Estimated by a model fitted to DFT

Ga2O3 (space group C2/m), Hf interstitial with charge +2, β-phase; estimated r2SCAN; diffusion barrier 1.74 eV
wurtzite GaN, Zr in place of one Ga atom next to an O atom at an interstitial site; ML-estimated HSE06 (remark: shallow levels aren't counted); ε(+1/-1) above the valence band maximum 2.07 eV
orthorhombic Si2N2O, vacancy of N next to interstitial Fe; surrogate HSE06 (remark: shallow levels aren't counted); ε(+1/0) above the valence band maximum 2.68 eV
hexagonal BN, interstitial F next to interstitial Mn; surrogate HSE06; binding energy for all-neutral constituents 4.9 eV
α-Al2O3, extra Cl atom between lattice sites immediately neighbouring I occupying one O site; estimated HSE06 (remark: shallow levels aren't counted); E(+4/+3) − E_VBM 0.12 eV
InGaZnO4 (space group P2/m), Fe at a Ga site paired with a Co_i interstitial, an ordered alloy; surrogate HSE06; binding energy (positive if they attract) (Fermi level at mid-gap) 0.28 eV
monoclinic ZrO2, first-neighbour pair formed by substitutional P on the O site and the B_Zr substitutional defect; ML-estimated HSE06; binding energy for B_Zr(0) + P_O(+7) → B_Zr–P_O(+7) 3.43 eV
wurtzite ZnO, K_Zn-O_i pair; ML-estimated HSE06; complex binding energy with E_F at mid-gap 0.37 eV
HfZrO4 (space group Pc), Ga_Hf-Na_Hf complex, an ordered alloy; ML-estimated HSE06; fixed-charge binding energy for Ga_Hf(0) + Na_Hf(0) → Ga_Hf–Na_Hf(0) 1.12 eV
bixbyite In2O3, single Li atom replacing In directly beside the Cu interstitial; ML-HSE06; charge-conserving binding energy for Li_In(-2) + Cu_i(+2) → Li_In–Cu_i(0) 2.96 eV
wurtzite AlN, nearest-neighbour pair of O occupying one N site and Lu on the Al sublattice; surrogate HSE06; binding energy (attraction positive) for Lu_Al(0) + O_N(-1) → Lu_Al–O_N(-1) 0.92 eV
germanium, single Be interstitial paired with substitutional Be on the Ge site at nearest-neighbour distance; ML-predicted HSE06; binding energy (positive if they attract) (between neutral defects) 2.43 eV
Si-I, Ge on Si's site next to P on Si's site; estimated HSE06; complex binding energy for total charge +1 -0.01 eV
rhombohedral LaAlO₃ (space group R3̄c), defect pair of an antimony dopant on a lanthanum site and interstitial vanadium; ML-HSE06 (remark: shallow levels aren't counted); E(−1/−2) - E_VBM 4.71 eV
zinc-blende CdTe, nearest-neighbor pair of substitutional Sc on the Cd sublattice and Ag in place of one Cd atom; estimated HSE06; neutral-state association energy 1.65 eV
Co, Na_Co + V_Co complex, hcp; estimated r2SCAN; energy barrier for diffusion (excluding formation) 1.3 eV
Cu2O (space group Pn-3m), As interstitial [+3], cuprite; estimated r2SCAN; migration barrier 0.82 eV
hafnon (HfSiO4), extra Ni atom between lattice sites immediately neighbouring interstitial Mn; estimated HSE06 (remark: shallow levels aren't counted); position of the +6/+5 level above the VBM 0.55 eV
MoS2 (space group P63/mmc), migration of interstitial H, bulk 2H, charge -1; ML-predicted r2SCAN; diffusion barrier 0.65 eV
4H-SiC (space group P63mc), In on C's site next to Sb on Si's site; ML-HSE06 (remark: shallow levels aren't counted); transition level below conduction band (+1/0) 1.97 eV
zinc-blende GaSb, extra Mn atom between lattice sites as a nearest neighbour of the Nb-on-Ga substitution; ML-estimated HSE06; binding energy with the Fermi level at mid-gap 0.33 eV
m-HfO2, Na_Hf substitution beside La on the Hf site; surrogate HSE06; binding energy in the neutral charge state 0.99 eV
zinc-blende ZnSe, Ni on Zn's site next to a vacancy of Zn; ML-estimated HSE06; binding energy (Fermi level at the valence band's top) 0.32 eV
zinc-blende BAs, C in place of one As atom next to a Cd atom occupying a B site; surrogate HSE06; binding energy (positive if they attract) (C_As(-1) + Cd_B(-1) → C_As–Cd_B(-2)) 0.13 eV
bixbyite Y2O3, 0 state of Te(O) diffusing via V(O); estimated r2SCAN; activation energy for migration 3.17 eV
SiGe, ordered as zinc blende (the real alloy is random), Na_Si-Fe_i pair; ML-predicted HSE06; binding energy at E_F = mid-gap 1.02 eV
Sc2O3, I on the O site paired with a O vacancy in the +3 charge state, bixbyite; surrogate r2SCAN; hopping barrier for long-range diffusion 2.68 eV
MgO (space group Fm-3m), 1NN complex of one H atom in an interstitial position with the N_i defect; ML-HSE06; binding energy (positive if they attract) (H_i(+1) + N_i(+3) → H_i–N_i(+4)) -0.72 eV
zinc-blende ZnTe, +2 state of diffusing Hf interstitials; surrogate r2SCAN; migration barrier 1.22 eV
ZrSiO4, C on interstitial sites [0], zircon-type; ML-estimated r2SCAN; kinetic barrier to long-range diffusion 1.43 eV
alpha-quartz SiO2, substitutional Li on the Si site directly beside interstitial F; estimated HSE06; binding energy in the neutral charge state 2.45 eV
zinc-blende GaAs, F_As-Ga_As pair; ML-estimated HSE06; binding energy (positive if they attract) (F_As(+2) + Ga_As(-2) → F_As–Ga_As(0)) 1.41 eV